compound & symmetry & case & functional & result \\
\hline
Sc$_{3}$Pt$_{2}$In$_{3}$ intermetallic & P6$_{3}$/mcm, no. 193 & (21-30) face & ML-r²SCAN & specific surface energy 1.23 J/m2 \\
Ni2IrWSe13 & I41/a & - & ML-r2SCAN+rVV10 & unscreened plasma frequency 1.32 eV \\